Machine-learning estimates, not calculations

{"compound": "monoclinic HfO2", "space_group": "P21/c", "system": "Li on Hf's site next to Sn on Hf's site", "method": "ML-HSE06 hybrid DFT", "remark": "shallow levels aren't counted", "transition level above valence band (0/-1) [eV]": 1.1}